Estimates, from a fitted model

# ML-estimated Debye temperature θ_D [kelvin]
Sb2ZrGe = 290
Gd2Al17 = 410
BaPbSe$_{2}$ (barium lead selenide) (P6$_{3}$/mmc) = 180
P-62m SiTcMo = 400
Fm-3m Pb$_{0.7}$Ge$_{0.3}$S = 200
LaAs$_{2}$Pt$_{2}$ = 240
Si$_{2}$NiPt = 380
Gd$_{3}$BO$_{6}$ = 400
Cd$_{2}$Ba$_{4}$Sb$_{4}$Te$_{3}$As$_{2}$ = 180
NiNdPO = 310
EuZn$_{4}$ intermetallic = 240
YScNi$_{4}$ intermetallic = 370
LaZn$_{2}$Ge$_{2}$ (lanthanum zinc germanide) = 300
Sr21Ca4P18 = 280
Mo$_{4}$Pd$_{3}$Te$_{16}$ (molybdenum palladium telluride) = 160
Be$_{5}$Pd intermetallic = 750